# Values estimated by a neural network for possibly hypothetical materials

Compound	Space group	Case	Method	Remark	Result
amorphous Ir57Si26W10Al7 oxide	-	-	ML-r2SCAN+rVV10	a learned potential made the glass	modulus of elasticity in tension 69 GPa
SrMgO$_{2}$	P3$_{1}$21, no. 152	-	ML-r2SCAN meta-GGA	-	predicted band gap E$_{g}$ 3.88 eV
C$_{5}$H$_{6}$F$_{3}$NaO$_{7}$	P2$_{1}$/m, no. 11	-	ML-r2SCAN+rVV10	-	E$_{form}$ -1.18 eV/atom
monolayer BiOBr on PtTe2	-	-	ML-r2SCAN+rVV10	-	unrelaxed work of adhesion 0.22 J/m^2
TiRe on top of AlN(10$\bar{1}$0)	-	-	ML-r2SCAN with HSE06 band edges	this method failed a lab check	Schottky barrier to the conduction band 2.48 eV
ScGaO$_{2}$	C2/m, no. 12	(10$\bar{1}$)-oriented surface	ML-RPBE	-	ΔE_O (RPBE) -0.15 eV
CoPt on top of SiGe(100)	-	-	ML-r2SCAN meta-GGA	-	specific interfacial energy -0.91 J/m^2
SrMo$_{3}$O$_{10}$	P2$_{1}$/c, no. 14	(100)-oriented surface	ML-r2SCAN meta-GGA	-	surface energy γ 0.29 J/m^2
amorphous B51Y49 oxynitride with 19% N	-	-	ML-r2SCAN with HSE06's shift	a learned potential made the glass; this method failed a lab check	predicted Tauc-plot optical bandgap 4.79 eV
amorphous AsSeS (atomic ratio As:Se:S = 18:51:31)	-	-	ML-r2SCAN meta-GGA	a learned potential made the glass	dielectric constant κ (static) 7.9
Ca$_{2}$GaScO$_{5}$	Pnma, no. 62	(101)-oriented surface	ML-r2SCAN meta-GGA	-	surface energy γ 1.32 J/m^2
CsZnPH4Br4	Pnma	-	ML-HSE06 hybrid DFT	-	predicted band gap E$_{g}$ 5.30 eV
amorphous Si$_{24.9}$Sc$_{8.2}$Mg$_{2.5}$O$_{64.5}$	-	-	ML-r2SCAN meta-GGA	a learned potential made the glass	formation energy E$_{f}$ -3.07 eV/atom
Al$_{3}$In$_{8}$Ga	C2, no. 5	-	ML-r2SCAN meta-GGA	-	predicted band gap E$_{g}$ 0.00 eV
La$_{2}$Ga$_{2}$Ge	Cmcm, no. 63	-	ML-r2SCAN meta-GGA	-	E$_{form}$ -0.85 eV/atom
amorphous Fe55B45 oxynitride with 20% N	-	-	ML-r2SCAN with HSE06's shift	a learned potential made the glass; this method failed a lab check	predicted Tauc-plot optical bandgap 3.84 eV
Sc$_{0.9}$Lu$_{0.1}$O$_{1.5}$ on InGaAs$_{2}$	-	-	ML-r2SCAN with hybrid band edges	a learned potential made the glass; this method failed a lab check	conduction-edge offset (Sc$_{0.9}$Lu$_{0.1}$O$_{1.5}$ relative to InGaAs$_{2}$) 2.78 eV
solid solution of zinc in gold at a temperature of 800 K	-	-	ML-r2SCAN meta-GGA	-	grain-boundary segregation free energy ΔG$_{seg}$ -0.19 eV
LaYTe$_{3}$	Pnma, no. 62	-	ML-HSE06 hybrid DFT	-	predicted band gap E$_{g}$ 0.65 eV
YSi$_{3}$N$_{5}$	P2$_{1}$2$_{1}$2$_{1}$, no. 19	-	ML-r2SCAN meta-GGA	-	ε$_{s}$ 14.3
R-3m Ba3As2O8(01-12) on P42/nmc ZrO2(101)	-	-	ML-r2SCAN+rVV10 with HSE06 band edges	-	E$_{v}$(Ba$_{3}$As$_{2}$O$_{8}$) - E$_{v}$(ZrO$_{2}$) -0.16 eV
NaCaGaN2	P21/c	-	ML-r2SCANh	without LO-TO splitting	highest-frequency Γ mode without LO–TO splitting 616 cm-1
amorphous Al55Si45 oxide	-	-	ML-r2SCAN meta-GGA	a learned potential made the glass	dielectric constant κ (static) 6.00
interface of GaAs with In$_{0.25}$Al$_{0.75}$As$_{0.8125}$Sb$_{0.1875}$, coherently strained to (110)-oriented In$_{0.125}$Ga$_{0.875}$P	-	-	ML-HSE06 + SOC	this method failed a lab check	E$_{v}$(GaAs) - E$_{v}$(In$_{0.25}$Al$_{0.75}$As$_{0.8125}$Sb$_{0.1875}$) -0.08 eV